## triclinic ZrMo8O26 in #2, interstitial H atom (H_i)
ML-HSE06 results
remark: further charges may be stable
(0/+) level relative to the valence band maximum: 2.75 eV

## Sc2Co3Si in R-3m, (0001) surface
an ML model of the study of adsorption in HSE06+D4 (starting from r2SCAN's structures) results
E_ads(O) from HSE06+D4: -1.65 eV

## Pt3Sn(111)/HfO2(111) (baddeleyite structure)
ML-r2SCAN+rVV10 with HSE06 band edges results
ΦBn: 2.32 eV

## orthorhombic LaRh2Al3 in #63
ML-r2SCAN results
E_form: -0.92 eV atom⁻¹